Calculated results with some random noise added

germanium, interstitial C carrying total charge 0, unpaired electrons: 2 | approximate r2SCAN | migration barrier (in all three dimensions) 0.92 eV
Ta, vacancy-mediated Zn_Ta (V_Ta partner), bcc | approximate r2SCAN | hopping barrier for long-range diffusion (in all three dimensions) 0.43 eV
SnO (P4/nmm), Mn atom at an interstitial site in charge state +2, tetragonal, unpaired electrons: 5 | approximate r2SCAN | migration barrier (within the (0 0 1) plane) 0.14 eV
zinc-blende BAs, interstitial Mg atom in charge state +2 | approximate r2SCAN | migration energy (in all three dimensions) 2.25 eV
Al2O3 (R-3c), In(Al) diffusing via V(Al) [-3], corundum | approximate r2SCAN | hopping barrier for long-range diffusion (in all three dimensions) 2.73 eV
ZrSiO4 (I41/amd), Cl_O bound to a nearest-neighbour O vacancy in the +3 charge state, zircon-type | approximate HSE06 | migration barrier (in all three dimensions) 3.36 eV
GaSb, -3 state of the Al_Ga-V_Ga pair, zinc-blende | approximate r2SCAN | energy barrier for diffusion (excluding formation) (in all three dimensions) 1.44 eV
rutile tin dioxide, vanadium diffusing interstitially, q = +3, unpaired electrons: 2 | approximate r2SCAN | migration barrier (along [0 0 1]) 0.89 eV
GeO2 (P42/mnm), interstitially diffusing Fe in charge state +3, rutile, unpaired electrons: 1 | approximate HSE06 (remark: By the program's test, r2SCAN's top is a crossing of two electronic states, and not a smooth saddle; If the spin changes on the way, to 3 unpaired electrons, the barrier in r2SCAN in the smaller cell could be as low as 1.03 eV; If the spin changes on the way, to 5 unpaired electrons, the barrier in r2SCAN could be as low as 0.42 eV; In HSE06 the form with 5 unpaired electrons is 0.19 eV lower, and its own barrier is 0.32 eV) | migration enthalpy (along [0 0 1]) 1.41 eV
Pt (Fm-3m), Mo on Pt moving with a neighbouring V_Pt, fcc | approximate r2SCAN | diffusion barrier (in all three dimensions) 2.65 eV
ZnO, mobile interstitial Hf [+4], wurtzite | approximate r2SCAN | migration enthalpy (within the (0 0 1) plane) 2.08 eV
CdTe (F-43m), interstitial Cl atom with charge -1, zinc-blende | approximate r2SCAN | migration barrier (in all three dimensions) 0.33 eV
LiTaO3, F on interstitial sites in charge state +1, rhombohedral | approximate r2SCAN (remark: The r2SCAN search in 80 sites also met a path whose top is at only about 2.2 eV; At the highest saddle the closed shell isn't the lowest electronic state) | long-range migration barrier (in all three dimensions) 2.7 eV
CaF2 (Fm-3m), S(i) in the -2 charge state, fluorite-type | approximate r2SCAN (remark: r2SCAN's barrier changed by -0.87 eV from the smaller supercell to the larger, so it may not be converged in the cell's size; In r2SCAN a form with the displaced host atom further from the guest, or the host further rearranged, lies up to 0.8 eV below the lowest compact form; The lowest form's or the saddle's largest moves, in the smaller cell and then in HSE06, add up to over 0.8 Å, so HSE06's value is less sure) | migration barrier (within the (1 1 1) plane) 0.45 eV
HfSiO4 (I41/amd), interstitial C atom, q = +4, zircon-type | approximate r2SCAN | migration barrier (along [0 0 1]) 2.19 eV
rock-salt TaC, diffusing O interstitials | approximate r2SCAN | migration barrier (in all three dimensions) 0.78 eV
Y3Al5O12, +3 state of Cr in interstitial configuration, garnet, unpaired electrons: 3 | approximate r2SCAN | hopping barrier for long-range diffusion (in all three dimensions) 1.39 eV
TaN, C interstitial, WC-type | approximate r2SCAN | migration energy (in all three dimensions) 2.73 eV
zinc-blende GaAs, +1 state of mobile interstitial Al | approximate r2SCAN | migration barrier (in all three dimensions) 1.39 eV
zinc-blende ZnS, N_i with charge +1, unpaired electrons: 2 | approximate r2SCAN (remark: If the spin changes on the way, to 0 unpaired electrons, the barrier in r2SCAN could be as low as 1.32 eV; If the spin changes on the way, to 0 unpaired electrons, the barrier in HSE06 could be as low as 1.35 eV; In r2SCAN, in the smaller cell, this record's own spin lies at only 1.59 eV at the highest saddle of the path with 0 unpaired electrons) | diffusion barrier (in all three dimensions) 1.56 eV
fcc Au, Ga_Au–V_Au pair | approximate r2SCAN | migration barrier (in all three dimensions) 0.16 eV
BeO, mobile interstitial Zn, q = 0, wurtzite | approximate HSE06 | migration barrier (within the (0 0 1) plane) 1.85 eV
Cu (Fm-3m), Mo_Cu with a neighbouring V_Cu, fcc | approximate r2SCAN | migration barrier (in all three dimensions) 0.9 eV
C (Fd-3m), migration of interstitial Ca, diamond-cubic, charge +2, unpaired electrons: 2 | approximate r2SCAN (remark: In r2SCAN a form with the displaced host atom further from the guest, or the host further rearranged, lies up to 0.6 eV below the lowest compact form; If the spin changes on the way, to 0 unpaired electrons, the barrier in r2SCAN could be as low as 2.29 eV, or lower if opposite spins part; If the spin changes on the way, to 0 unpaired electrons, the barrier in HSE06 could be as low as 2.50 eV, or lower if opposite spins part) | hopping barrier for long-range diffusion (in all three dimensions) 2.52 eV